ML-r2SCAN meta-GGA gives RhAlO$_3$ (R$\bar{3}$, #148) a shear modulus of 130 GPa.

ML-r2SCAN meta-GGA gives the ($\bar{1}$11) surface of CuMoO$_3$ (P1, #1) a surface energy of 0.84 J/m2.

ML-r2SCAN meta-GGA gives α-Ga$_2$O$_3$ (0001) covered by Be$_5$Au an interface energy of -4.13 J/m².

ML-r²SCAN+rVV10 gives Sr$_2$Ba$_2$SbAsO (I4mm, #107) a hole mass of 0.33 m_e.

ML-r2SCAN meta-GGA predicts that amorphous As79Ti13Ta8 oxide (remark: a learned potential made the glass) has a formation energy of -2.06 eV/atom.

ML-HSE06 hybrid DFT gives amorphous SiScON (29.3 at.% Si, 6 at.% Sc, 58.9 at.% O and 5.8 at.% N) (remark: a learned potential made the glass) a predicted gap with tail states of 4.92 eV.

ML-r2SCAN meta-GGA gives AlSiP (Pmn2$_1$, #31) an electronic permittivity by r2SCAN of 9.1.

ML-r2SCAN meta-GGA predicts that the (010) surface of Sr3MnRhO6 (C2/c) (from the bulk band edges) has an ionization energy of 2.44 eV.

ML-r2SCAN meta-GGA predicts that Bi$_2$MnSe$_4$ (manganese bismuth selenide) (C2/m, #12) has a mean electron effective mass of 0.30 m_e.

ML-DFT (PBEsol) gives the (001) surface of InGe2Tb (Pnma) a surface energy of 0.83 J/m2.

ML-r2SCAN meta-GGA predicts that Ba$_3$Al$_4$Pd$_9$O$_{24}$ (P$\bar{4}$m2, #115) has a formation energy of -1.62 eV/atom.

ML-r²SCAN with hybrid band edges gives a-B$_{0.8}$Ra$_{0.2}$O$_{1.4}$/4H-SiC (remark: a learned potential made the glass; this method failed a lab check) an electron barrier of 2.06 eV.

ML-r2SCAN meta-GGA gives a dilute solid solution of scandium in Pb (metallic lead) (Fm$\bar{3}$m, #225) a heat of solution from its element of -0.44 eV.

ML-HSE06 hybrid DFT predicts that Cs$_2$AgSbBr$_6$ (caesium silver antimony bromide) (Fm$\bar{3}$m, #225) has a predicted band gap of 1.48 eV.

ML-r²SCAN+rVV10 with HSE06 band edges predicts that the In (110)/Cs$_2$ZrCl$_6$ (100) contact (remark: this method failed a lab check) has an electron barrier of 1.43 eV.

ML-r2SCAN meta-GGA gives a neutral vacant Sn site in Sn$_2$RhPd (Fm$\bar{3}$m, #225) (Sn-rich) a formation energy of 0.18 eV.

ML-r2SCAN meta-GGA gives HfPd$_6$Sn (P4/mmm, #123) a phonon-limited resistivity at 300 K of 17.2 μΩ cm.

ML-r²SCAN+rVV10 gives calcite-type MgCO$_3$ (10$\bar{1}$4) covered by Ni (111) (remark: this method failed a lab check) a work of separation of 0.63 J/m².

ML-r²SCAN with HSE06 band edges gives a Zr atom occupying a La lattice site in La$_2$ScAlO$_6$ (P2$_1$/c, #14) (remark: further charges may be stable) a transition level above valence band (+1/0) of 4.95 eV.

ML-r²SCAN+rVV10 with HSE06 band edges gives Ga$_2$AsP (001) [zincblende (100)] covered by AgCoO$_2$ (0001) a valence offset (film less substrate) of -0.83 eV.

ML-HSE06 with spin–orbit coupling gives In0.0625Ga0.9375As/AlAs0.5P0.5 on AlP(001) (remark: this method failed a lab check) an electron barrier from the first layer into the second of -0.38 eV.

an ML model of a dielectric-dependent hybrid with spin–orbit coupling gives the interface of KNbO$_3$ with SrZr$_x$Ge$_{1-x}$O$_3$ (x = 0.25), pseudomorphic on Sr$_{0.5}$Pb$_{0.5}$SnO$_3$(001) (remark: this method failed a lab check) a hole barrier from the first layer into the second of 0.07 eV.

ML-r²SCAN+rVV10 gives Ni(111) on YB6(111) (calcium hexaboride structure) (remark: this method failed a lab check) a work of separation of 3.04 J/m².

ML-r2SCAN meta-GGA gives Y3Rh4As4 (Immm) a plasma frequency of 2.76 eV.